Surrogate-model predictions

Compound; Theory; Remark; Work of separation [J/m²]
body-centered cubic molybdenum(111) on top of cubic LaPb3(111); ML-estimated r2SCAN+rVV10; -; 2.38
body-centered cubic vanadium(100) on top of trigonal CaO2H2(0001); ML-estimated r2SCAN+rVV10; this method failed a lab check: work of separation; 2.89
tetragonal cobalt distannide (101) on top of rhombohedral RbHoSe2(10-14); ML-estimated r2SCAN+rVV10; this method failed a lab check: work of separation; 0.51
P-6m2 WC(11-20) on I4/mmm NbGa3(001); ML-estimated r2SCAN+rVV10; -; 3.75